Estimates, from a fitted model

Columns: ML-estimated elastic stiffness c_12 [GPa]; ML-estimated Young's modulus [GPa]; ML-estimated coefficient of thermal expansion [×10⁻⁶ K⁻¹]
Ca₀.₉₂Ba₀.₀₈O: 58 170 13.1
Mn₀.₇₅Fe₀.₂₅Pt: 101 230 11.3
Al₂O₁₂Si₃Zn₃: 124 230 6.3
Nb₀.₃₉Mo₀.₆₁: 150 250 6.4
Nb₀.₄₅Mo₀.₅₅: 148 230 6.5
Al₀.₂₃₅₈Fe₀.₇₀₇₂O: 129 170 10.0
BaNa₇Be₃F₁₅: 25.9 51 24.9
Sr₈Re₂Mo₃O₂₄: 52 100 14.0
CsAgMoO4: 31.1 24 20.8
YbPt₄Pd: 137 210 8.8
RbCdI₃: 11.3 18 31.0
Ti0.8V0.2: 92 90 9.0
GaRu₃: 209 220 9.5
Gd₃Al₃FeGe₂: 48.4 130 12.3
C₀.₅Se₀.₅: 4.82 10 26.2
Rb₂BiSCl₉: 9.9 17 34.1